Calculated results with some random noise added

With approximate HSE06, we obtain for a single Ga atom replacing Al immediately neighbouring the Ga_Al substitutional defect in corundum (Al2O3) a binding energy for Ga_Al(0) + Ga_Al(+1) → Ga_Al–Ga_Al(+1) of 0.29 eV.
Calculations on the nearest-neighbour pair of a single Mg atom replacing Zn and the F_i defect in crystalline InGaZnO4, with Ga and Zn ordered in rows with approximate HSE06 (remark: Mg_Zn–F_i can rearrange into a lower defect; F_i can rearrange into a lower defect) yield a pair binding energy at total charge -1 of 0.49 eV.
With approximate HSE06, we obtain for In on Ga's site next to Li on Ga's site in wurtzite GaN a reaction energy gain for In_Ga(0) + Li_Ga(0) → In_Ga–Li_Ga(0) of -0.05 eV.
With approximate HSE06, we obtain for N substituting for O next to S replacing an O atom in B4 ZnO (remark: N_O–S_O can rearrange into a lower defect) a Fermi-level-dependent binding energy at the conduction band's bottom of 0.25 eV.
With approximate HSE06, we obtain for N in place of one O atom beside substitutional Ge on the Zr sublattice in monoclinic ZrO2 (remark: the host may rearrange around Ge_Zr–N_O(+7); Ge_Zr–N_O(+7) may not be converged) a binding energy (positive if they attract) (Ge_Zr(+1) + N_O(+5) + h⁺ → Ge_Zr–N_O(+7)) of 1.8 eV.
Calculations on the 1NN complex of C on the O sublattice with substitutional Si on the Ga site in β-Ga2O3 with approximate HSE06 yield a binding energy (Fermi level at the conduction band's bottom) of 1.1 eV.
With approximate HSE06, we obtain for the Ge_C-Sn_C pair in diamond (remark: Ge_C–Sn_C(0) may not be converged) a binding energy (positive if they attract) (Ge_C(0) + Sn_C(0) → Ge_C–Sn_C(0)) of -3.55 eV.
With approximate HSE06, we obtain for one F atom in place of a host O atom and F substituting for O on neighbouring sites in B1 MgO an energy lowering upon pairing, F_O(+1) + F_O(+1) + 2 e⁻ → F_O–F_O(0) of 1.23 eV.
With approximate HSE06, we obtain for tin substituting for gallium beside an oxygen atom occupying an arsenic site in zinc-blende GaAs an energy gain upon O_As(+1) + Sn_Ga(+1) → O_As–Sn_Ga(+2) of -0.52 eV.
Calculations on substitutional Sr on the Hf site and the Ga_Hf substitutional defect side by side in HfZrO4 (space group Pc) (an ordered alloy) with approximate HSE06 (remark: the host may rearrange around Ga_Hf–Sr_Hf(0)) yield a defect-pair binding energy for Ga_Hf(0) + Sr_Hf(0) → Ga_Hf–Sr_Hf(0) of 1.33 eV.
Calculations on the nearest-neighbour pair of C substituting for B and C substituting for B in cubic BN with approximate HSE06 yield an energy released by the reaction C_B(+1) + C_B(+1) → C_B–C_B(+2) of -0.81 eV.
Calculations on Y on the Hf site paired with a F interstitial in monoclinic HfO2 with approximate HSE06 (remark: the host may rearrange around Y_Hf–F_i(-1); Y_Hf–F_i can rearrange into a lower defect; the host may rearrange around F_i(0); F_i can rearrange into a lower defect) yield an energy lowering upon pairing, Y_Hf(-1) + F_i(0) → Y_Hf–F_i(-1) of 0.57 eV.
Calculations on a nearest-neighbor pair of O in place of one C atom and N substituting for C in 3C-SiC with approximate HSE06 yield a charge-neutral pair binding energy of -0.16 eV.
With approximate HSE06, we obtain for calcium in place of one lanthanum atom paired with a V_La vacancy in rhombohedral LaAlO3 (space group R-3c) (remark: the host may rearrange around Ca_La–v_La(0)) a binding energy with pair and constituents neutral of 1.59 eV.
With approximate HSE06, we obtain for Zn on Si's site next to interstitial Cu in silicon a charge-conserving binding energy for Zn_Si(-1) + Cu_i(+1) → Zn_Si–Cu_i(0) of 1.32 eV.
Calculations on the nearest-neighbour pair of Nb occupying one Mo site and O occupying one S site in bulk 2H-MoS2 with approximate HSE06 yield a binding energy evaluated at the valence band's top of 0.24 eV.